These calculated values have been blurred a little, so none is exact.

If you need the association energy for O_N^{•} + V_Si′′′′ ⇌ (O_N-V_Si)′′′ (positive means attraction) for the oxygen–vacancy complex (O_N–V_Si) in sinoite (Si2N2O) (remark: O_N–v_Si(-3) may not be converged; O_N–v_Si can rearrange into a lower defect; v_Si(-4) may not be converged; v_Si can rearrange into a lower defect), approximate HSE06 gives 5.47 eV.
For the metastable (2+/+) double donor level above the valence band of Si on Ga's site next to interstitial H in zinc-blende GaP (F-43m), approximate r2SCAN yields about 0.74 eV.
Within the approximate r2SCAN approximation, the energy barrier for three-dimensional migration for He_i diffusion in Ni takes the value 0.11 eV.
For the association energy for Zr_Ga^{•} + V_Ga^{×} ⇌ (Zr_Ga-V_Ga)^{•} (positive means attraction) of the zirconium–vacancy complex (Zr_Ga–V_Ga) in beta-Ga2O3 (C2/m, no. 12) (remark: the host may rearrange around Zr_Ga–v_Ga(+1); Zr_Ga–v_Ga can rearrange into a lower defect; v_Ga can rearrange into a lower defect), approximate HSE06 yields 0.54 eV.
Within the approximate r2SCAN+rVV10 with HSE06 band edges approximation, the conduction-band offset (BiOBr minus Bi2Te3) for BiOBr on Bi2Te3 takes the value about -0.08 eV.
Checked the approximate HSE06 (0/2-) transition level above the valence band for the oxygen–oxygen complex (O_F–O_F) in alpha-CaF2 and got 5.29 eV.
The value we adopt for the approximate r2SCAN+rVV10 W_sep of tetragonal InGaSb2(112) [zincblende (110)] covered by hexagonal LiO(10-12) is 1.03 J/m^2.
For the energy barrier for three-dimensional migration for Al_i diffusion in fluorite-type CaF2 (Fm-3m, no. 225, +3 charge state) (remark: 2 of the search's elastic bands or relaxations gave no result, which could hide a lower path), the approximate r2SCAN value is about 2.0 eV.
Estimated n-SBH change for S for Si in the film (site 1, with 2 Ti and 4 Si as neighbours) at a contact of amorphous Ti0.50Si0.50 on Si, wide sample 2 (approximate HSE06 + spin-orbit coupling): about 0.05 eV.
Using approximate HSE06, we find that the E(interstitial at interface) − E(main interface site) for F as an interstitial at the interface of Al0.25Ga0.75As on GaAs(001) (1.56×10¹⁴ per cm²) is about -0.01 eV.
Using approximate r2SCAN+rVV10 with HSE06 band edges, we find that the valence-band offset (PbI2 minus GeSe) for a GeSe/PbI2 heterobilayer (remark: this method failed a lab check: barrier for holes) is -1.49 eV.
Property: interface segregation energy E_seg with respect to bulk Si; system: Be substituting for Si at the interface between GaP and the Si(001) substrate (1.69·10¹⁴ at./cm²); approximate HSE06 value: -1.18 eV.
With the approximate r2SCAN functional, the highest transition-state energy among solute hops for nickel-vacancy-assisted migration of nickel-site molybdenum in Ni works out to about 1.5 eV.
The short answer is that the approximate r2SCAN+rVV10 with HSE06 band edges p-type SBH for P6/mmm NbAu2(10-10) on Pnma SnSe(100) (remark: this method failed a lab check: a barrier's change between two metals on one substrate) is about 1.13 eV.
Approximate LDA (VASP, on a learned potential's structure, mesh ang: 32) puts the segregation energy per defect for a Σ5(310) grain boundary in Mo with O in hole 3 at about -2.35 eV.
For a system consisting of the arsenic–zinc complex (As_Ga–Zn_Ga) in GaAs, the approximate HSE06 association energy for As_Ga^{••} + Zn_Ga′ ⇌ (As_Ga-Zn_Ga)^{•} (positive means attraction) is about -0.13 eV.
